{"compound": "BaPdAu2", "space_group": "Cmcm", "method": "ML-r2SCAN", "R(550 nm) [%]": 43.7}
{"compound": "AuNiF6", "space_group": "C2/c", "method": "ML-r2SCAN+U", "elastic stiffness C44 [GPa]": 31.6}
{"compound": "HoClO", "space_group": "Pmmn", "system": "temperature: 300 K", "method": "ML-r2SCAN+rVV10", "heat-capacity-weighted mean anharmonic linewidth relative to frequency (%)": 2.21}
{"compound": "interface between Rh2Sn and N-terminated diamond(110)", "method": "ML-r2SCAN with HSE06 band edges", "remark": "this method failed a lab check", "hole barrier height [eV]": 2.90}
{"compound": "Al4SiGa2", "space_group": "Immm", "method": "ML-r2SCAN", "interband part of Im ε(ω) at a photon energy of 5 eV": 2.57}
{"compound": "MgSi6IrAuO9", "space_group": "Pm", "system": "temperature: 300 K", "method": "ML-r2SCAN", "median phonon lifetime (heat-carrying modes) [ps]": 7.0}
{"compound": "ZnCuO2", "space_group": "Cmme", "method": "ML-r2SCAN and HSE06", "position of the strongest infrared absorption band [cm-1]": 425}
{"compound": "NiZrHf", "space_group": "P4/nmm", "method": "ML-r2SCAN", "resistivity–mean free path product (ρλ) [×10⁻¹⁶ Ω m²]": 13.6}
{"compound": "CrAlYLaS6", "space_group": "P-1", "method": "ML-r2SCAN shifted to the HSE06 gap", "direct absorption coefficient at 589 nm [per μm]": 0.2}
{"compound": "TiSi2Mo8Pt4", "space_group": "P-4m2", "method": "ML-r2SCAN", "mean interband ε″ (800–2500 nm)": 57.8}
{"compound": "Ti6SrNi5", "space_group": "P4/mmm", "method": "ML-r2SCAN", "universal anisotropy factor AU": 0.39}
{"compound": "MgTi2NiIr2In2", "space_group": "I-4", "method": "ML-r2SCAN", "magnetic moment [μB/atom]": 0.000}
{"compound": "Pt2MgY", "space_group": "P31m", "method": "ML-r2SCAN", "Pugh ratio (K/G)": 2.76}
{"compound": "CsSn2CN3H6Br6", "space_group": "R3", "method": "ML-r2SCAN+rVV10 shifted to the HSE06 gap", "reciprocal dispersive power": 10.6}
{"compound": "Tl2CoCu4Ge2Mo2O15", "space_group": "P-421m", "method": "ML-r2SCAN+U and HSE06", "highest thickness-shear piezoelectric coupling K² [%]": 0.5}
{"compound": "Fd-3m Si(111) on I-42d CuGaSe2(110)", "method": "ML-r2SCAN+rVV10", "interfacial dipole [eV]": 0.18}
{"compound": "AlGaBe3S6", "space_group": "R3", "system": "temperature: 300 K", "method": "ML-r2SCAN", "phonon thermal conductivity (κph) [W/mK]": 18.1}
{"compound": "Mn2CaRb3Br9", "space_group": "P-3m1", "method": "ML-r2SCAN+U+rVV10 shifted to the HSE06 gap", "estimated absorption threshold measured from the band-gap energy [eV]": 0.221}
{"compound": "Sn3HfO8", "space_group": "Immm", "system": "temperature: 300 K", "method": "ML-r2SCAN", "median mean free path (MFP) of heat-conducting phonons [nm]": 80}
{"compound": "NiAg4Sr", "space_group": "F-43m", "method": "ML-r2SCAN", "negative ratio of transverse to axial strain": 0.352}
{"compound": "Ga5O5Br", "space_group": "P2", "system": "temperature: 300 K", "method": "ML-r2SCAN", "phonon thermal conductivity (κph) [W/mK]": 2.71}
{"compound": "Ca2Cs2P2S6", "space_group": "C2/m", "method": "ML-r2SCAN", "r2SCAN band gap without spin-orbit coupling [eV]": 2.42}
{"compound": "Sc4SiAs2Se", "space_group": "P2/m", "method": "ML-r2SCAN", "shear wave velocity [km s⁻¹]": 3.55}
{"compound": "GaZnMg2", "space_group": "I4/mcm", "method": "ML-r2SCAN", "R(550 nm) [%]": 78.2}
{"compound": "HgNa2C2O6", "space_group": "P3121", "method": "ML-r2SCAN+rVV10", "valence-band separation Ev1 − Ev2 [eV]": 0.012}
{"compound": "IrInCoS3", "space_group": "P21/m", "method": "ML-r2SCAN shifted to the HSE06 gap", "absorption threshold for vertical transitions at α = 1 μm⁻¹ [eV]": 1.34}
{"compound": "Sn8InFe7K16Se32", "space_group": "I-42m", "method": "ML-r2SCAN", "density ρ [g/cc]": 3.98}
{"compound": "LuCu4In", "space_group": "F-43m", "method": "ML-r2SCAN", "electronic density of states N(EF) with SO coupling [per eV per atom]": 0.0452}
{"compound": "Cs2HgSnTe2S2", "space_group": "C2", "method": "ML-r2SCAN+rVV10", "vibrational free energy F_vib at T = 50 K [meV per atom]": 18.1}
{"compound": "Ir4Ag3AlTi3La9", "space_group": "R-3m", "method": "ML-r2SCAN", "P(EF) [%]": 2}
{"compound": "GaMg2AsN4", "space_group": "Pmn21", "method": "ML-r2SCAN shifted to the HSE06 gap", "long-wavelength refractive index": 2.09}
{"compound": "Fr3H2Cl", "space_group": "P-3m1", "method": "ML-r2SCAN+rVV10 shifted to the HSE06 gap", "optical birefringence at 589 nm": 0.0076}